Learned estimates of DFT results for possibly hypothetical materials (not first-principles results):

Formula  Symmetry  Theory  Result
triclinic Ca7FeSe16Si4  P-1  ML-r²SCAN+U  lattice vibrational free energy at 200 K 6.1 meV atom⁻¹
monoclinic Ge2Ti2W  C2/m  ML-r2SCAN meta-GGA  second-order elastic constant C33 283 GPa
monoclinic B2F10HLa  P2_1/m  ML-r2SCAN meta-GGA  hole polaron coupling constant (Froehlich alpha) 17.9
tetragonal CoGa5Gd  P4/mmm  ML-r2SCAN meta-GGA  absorption cross section per unit volume of a small sphere in water from 700 to 1350 nm 4.80 μm²/μm³
PdIn6Ta5  Immm  ML-r2SCAN meta-GGA  SOC-corrected formation energy 0.01 eV/atom
rhombohedral O64OsTi8W15  R3  ML-r2SCAN meta-GGA  magnetic moment 0.022 μB per atom
orthorhombic Ca2PZn  Amm2  ML-r2SCAN meta-GGA  interband ε_2 at 1.5 eV 6.12
monoclinic BrSe4V  C2/c  ML-r²SCAN+rVV10  density of states effective mass for electrons 3.3 m₀
orthorhombic Lu4N2S3  Pnnm  ML-r2SCAN meta-GGA  hole-polaron binding energy E_b 79 meV
tetragonal F11MgPd2  I4/mcm  ML-r2SCAN meta-GGA  electrical resistivity times electron mean free path (ρ·λ) for transport along the best axis 44.0 ×10⁻¹⁶ Ω m²
Fm-3m Ir(111) on P63/mmc Mg3BN3(10-10)  -  ML-r²SCAN+rVV10  shortest interfacial contact distance 2.05 angstrom
tetragonal Ca8Cu  I4/mmm  ML-r2SCAN meta-GGA  ρ_0λ product 19.5 ×10⁻¹⁶ Ω m²
orthorhombic Ba2Pt5Zn5  Amm2  ML-r2SCAN meta-GGA  bulk-to-shear modulus ratio 2.67
orthorhombic S4SrY2  Cmcm  ML-r²SCAN shifted to the HSE06 gap + SOC  refractive index at a wavelength of 589 nm 2.49
SrN6(011)/Ca4Sb2O(001) heterointerface, lattice match 2  -  ML-r²SCAN+rVV10 with HSE06 band edges  conduction band step from Ca4Sb2O to SrN6 0.22 eV
orthorhombic BeInP3Si  P222  ML-r²SCAN+rVV10  predicted direct band gap 1.52 eV
hexagonal BGe2Ti3V3  P-62m  ML-r2SCAN meta-GGA  mean atomic volume 13.6 Å3/atom
Nb5MoSb2  P-4m2  ML-r2SCAN meta-GGA  minimum plasma frequency 3.18 eV
BaScIr  P4/nmm  ML-r2SCAN meta-GGA  maximum plasma frequency 2.51 eV
NiPd2Bi4  C2/m  ML-r2SCAN meta-GGA  SOC-corrected formation energy -0.10 eV/atom
tetragonal Ir4Ni3Pt3Ti6Zn  P-4m2  ML-r2SCAN meta-GGA  K 229 GPa
monoclinic La2O3  P2_1/c  ML-r2SCAN meta-GGA  hole polaron coupling constant (Froehlich alpha) 4.9
rhombohedral Ca2Pt3Rh  R-3m  ML-r2SCAN meta-GGA  cohesive energy E_c including the spin-orbit interaction 5.04 eV/atom
tetragonal I6LaRb3  P4/nmm  ML-r²SCAN + SOC  conduction band spin-splitting energy 0.0 meV
tetragonal Au2MgSr2  P4/mbm  ML-r2SCAN meta-GGA  real dielectric function ε_1(633 nm) -9.8
orthorhombic BaKS4V  Pnma  ML-r²SCAN shifted to the HSE06 gap  refractive index n (λ → ∞) 2.35
Cu2Ti3Pd2AgIn3  Imm2  ML-HSEsol  predicted band gap including spin-orbit coupling 0.26 eV
tetragonal Cu4GaSb3  P4/mmm  ML-r2SCAN meta-GGA  Ranganathan–Ostoja-Starzewski anisotropy index 1.73
cubic EuY  Pm-3m  ML-r2SCAN meta-GGA  reflectance at a wavelength of 450 nm 49.4 %
monoclinic AsGaSeSi  C2/m  ML-r²SCAN+rVV10 and r²SCAN  hole-polaron binding energy E_b 7.9 meV
tetragonal Ca2CuIn8  P4/mmm  ML-r2SCAN meta-GGA  atomisation energy per atom 2.78 eV/atom
rhombohedral Ca3Sr2  R-3m  ML-r²SCAN+rVV10  SOC-corrected formation energy 0.01 eV/atom